Machine-learning estimates, not calculations

With ML-predicted HSE06, we obtain for a complex of Al replacing a Mo atom and Be replacing a Mo atom in 2H-MoS2 (space group P63/mmc) an equilibrium binding energy at mid-gap of 0.16 eV.
Calculations on a complex of a La_Al substitution and tin at an aluminum site in alpha-Al2O3 (space group R-3c) with surrogate HSE06 yield a defect-pair binding energy for La_Al(0) + Sn_Al(-1) → La_Al–Sn_Al(-1) of 0.36 eV.
With ML-estimated HSE06, we obtain for a cobalt atom at an interstitial site next to a fluorine atom at an interstitial site in 4H-SiC a E_B (neutral) of 3.47 eV.
Calculations on an extra, interstitial C atom next to a Cu interstitial in diamond cubic Si (space group Fd-3m) with ML-predicted HSE06 yield a pair binding energy (C_i(-1) + Cu_i(+1) → C_i–Cu_i(0)) of 1.38 eV.
Calculations on a complex of tantalum at a hafnium site and a Ti_Hf substitution in monoclinic HfO2 with ML-HSE06 yield a binding energy (positive if they attract) (Ta_Hf(-1) + Ti_Hf(-2) → Ta_Hf–Ti_Hf(-3)) of -0.31 eV.
With estimated HSE06, we obtain for interstitial F paired with Cl at a site normally held by O at nearest-neighbour distance in rutile GeO2 a binding energy when E_F lies at mid-gap of 0.8 eV.
With ML-estimated HSE06, we obtain for a Hf_Zr substitution paired with Zn substituting for Zr in baddeleyite (ZrO2) a binding energy of the 0 complex of 0.07 eV.
Calculations on the Sr_Si substitutional defect directly beside Mn at an interstitial site in orthorhombic Si2N2O with estimated HSE06 yield a binding energy (positive if they attract) (between neutral defects) of 5.02 eV.
With ML-predicted HSE06, we obtain for a complex of one Co atom in an interstitial position and substitutional Sn on the Ga site at nearest-neighbour separation in monoclinic Ga2O3 a binding energy of the complex formed via Sn_Ga(+1) + Co_i(+1) → Sn_Ga–Co_i(+2) of -0.53 eV.
Calculations on Re on Si's site next to Ti on Si's site in β-Si3N4 with ML-estimated HSE06 yield a binding energy (positive if they attract) (Re_Si(+2) + Ti_Si(0) → Re_Si–Ti_Si(+2)) of 0.08 eV.
With estimated HSE06, we obtain for Ge at a site normally held by In with Cd occupying one In site as its nearest neighbour in zinc-blende InP (space group F-43m) a binding energy of the 0 complex of 0.32 eV.
Calculations on substitutional Mo on the Al site and Y at a site normally held by Al side by side in wurtzite AlN (space group P63mc) with ML-estimated HSE06 yield a binding energy of the pair in charge state 0 of 0.2 eV.